Estimated by a model fitted to DFT

We ran estimated r2SCAN+rVV10 on the InGaAs2 (100) [zincblende (110)]/AlInP2 (100) [zincblende (110)] interface and found that its work of separation is 1.89 J/m².
We ran estimated r2SCAN+rVV10 on the Nb2Se3 (10-1)/NbGa3 (101) interface and found that its work of separation is 1.04 J/m².
When the NbB2 (0001)/Ti3InN (110) interface is calculated with estimated r2SCAN+rVV10, the work of separation is 6.07 J/m².
When Imm2 Cu2SnTe3(121) on P63/mmc Ti(0001) is calculated with estimated r2SCAN+rVV10, the work of separation is 2.59 J/m².
When V(110) on In2O3(0001) (corundum structure) is calculated with estimated r2SCAN+rVV10 (remark: this method failed a lab check: a work of adhesion's change between two substrates), the work of separation is 4.58 J/m².
When the CoGe (100)/NbTe2 (20-1) interface is calculated with estimated r2SCAN+rVV10, the work of separation is 1 J/m².
When the NbP (001)/PtO2 (010) interface is calculated with estimated r2SCAN+rVV10 (remark: this method failed a lab check: work of separation), the work of separation is 5.19 J/m².
When Pm-3m ErMg(110) on Imma Ca3GeO(121) is calculated with estimated r2SCAN+rVV10 (remark: this method failed a lab check: work of separation), the work of separation is 1.18 J/m².
We ran estimated r2SCAN+rVV10 on the PrH2 (111)/Fe3Si (100) interface and found that its work of separation is 2.41 J/m².
We ran estimated r2SCAN+rVV10 on P6/mmm YB2(10-11) on Pm-3m YAg(100) and found that its work of separation is 2.35 J/m².
When Ag (001)/B-ended Mo2B (001) is calculated with estimated r2SCAN+rVV10 (remark: this method has passed no lab check, and failed one on pairs that react), the work of separation is 2.46 J/m².
When the Yb (110)/MoSi2 (001) interface is calculated with estimated r2SCAN+rVV10, the work of separation is 2.42 J/m².
When P-31m BaSb2O6(10-12) on Pmc21 AlGaN2(100) [wurtzite (11-20)] is calculated with estimated r2SCAN+rVV10, the work of separation is 2.08 J/m².
We ran estimated r2SCAN+rVV10 on the FePd (001)/LaPb3 (110) interface and found that its work of separation is 2.16 J/m².
We ran estimated r2SCAN+rVV10 on the Mo2N (100)/ThIr5 (10-10) interface and found that its work of separation is 4.08 J/m².
When the Ti2C (110)/ScSb (100) interface is calculated with estimated r2SCAN+rVV10, the work of separation is 2.11 J/m².
When the NiMnSb (100)/TaN (11-20) [P-62m] interface is calculated with estimated r2SCAN+rVV10, the work of separation is 2.6 J/m².
We ran estimated r2SCAN+rVV10 on Pt3Sn (111)/diamond-structured C (111) (remark: this method failed its lab check) and found that its work of separation is 1.41 J/m².
We ran estimated r2SCAN+rVV10 on the Ta2C (01-11)/Ni2Si (100) interface and found that its work of separation is 3.99 J/m².
When P-6m2 NbN(10-10) on P212121 Ag2GeO3(010) is calculated with estimated r2SCAN+rVV10 (remark: this method failed a lab check: work of separation), the work of separation is 1.34 J/m².
We ran estimated r2SCAN+rVV10 on La(001) on Al2O3(01−12) (corundum structure) (remark: this method failed a lab check: a work of adhesion's change between two substrates) and found that its work of separation is 1.46 J/m².
We ran estimated r2SCAN+rVV10 on I-43d Y2C3(110) on P4/nmm LaSF(001) (remark: this method failed a lab check: work of separation) and found that its work of separation is 1.43 J/m².
We ran estimated r2SCAN+rVV10 on the Y5Si3 (10-10)/Nb2GaC (0001) interface and found that its work of separation is 3.77 J/m².
We ran estimated r2SCAN+rVV10 on I-4 Zr3Te(110) on Fm-3m LiBr(100) (remark: this method failed a lab check: work of separation) and found that its work of separation is 0.76 J/m².